Surrogate-model predictions

- Nb (110) on a TiSi-terminated Ti5Si3 (0001) (Mn5Si3 structure) substrate: ML-r2SCAN+rVV10 (remark: this method has passed no lab check, and failed one on pairs that react) reversible work per unit area to separate the interface into two free surfaces 3.99 J m-2
- Cr3C (001) with an Ag (111) overlayer: ML-r2SCAN+rVV10 work per unit area to separate the interface into two free surfaces 3.15 J m-2
- CuTe (001) with a Ti2GaN (0001) overlayer: ML-r2SCAN+rVV10 work per unit area to separate the interface into two free surfaces 2.23 J m-2
- CdTe (111)A with an Ir3Si (101) overlayer: ML-r2SCAN+rVV10 (remark: this method failed a lab check: work of separation) work per unit area to separate the interface into two free surfaces 1.45 J m-2
- RbNdS2 (10-14) with a ScRh3 (100) overlayer: ML-r2SCAN+rVV10 (remark: this method failed a lab check: work of separation) work per unit area to separate the interface into two free surfaces 1.56 J m-2
- R-3m Pt2Te3(0001) on P42/mnm Bi2MgO6(101): ML-r2SCAN+rVV10 (remark: this method failed a lab check: work of separation) work per unit area to separate the interface into two free surfaces 1.02 J m-2
- Ir (110) with a Ru7B3 (11-20) overlayer: ML-r2SCAN+rVV10 work per unit area to separate the interface into two free surfaces 5.51 J m-2
- Ti2InN (0001) with a Ta3AlC2 (0001) overlayer: ML-r2SCAN+rVV10 work per unit area to separate the interface into two free surfaces 5.85 J m-2
- P63/mmc Ru(0001) on Cmc21 Si2N2O(100): ML-r2SCAN+rVV10 (remark: this method failed a lab check: work of separation) work per unit area to separate the interface into two free surfaces 2.73 J m-2
- ThOTe (001) with a WC (11-20) overlayer: ML-r2SCAN+rVV10 (remark: this method failed a lab check: work of separation) work per unit area to separate the interface into two free surfaces 0.98 J m-2
- Sn(100) on C(0001) (graphite structure): ML-r2SCAN+rVV10 (remark: this method failed its lab check) reversible work per unit area to separate the interface into two free surfaces 0.31 J m-2
- HgF2 (111) with a ZrW2 (111) overlayer: ML-r2SCAN+rVV10 (remark: this method failed a lab check: work of separation) work per unit area to separate the interface into two free surfaces 5.16 J m-2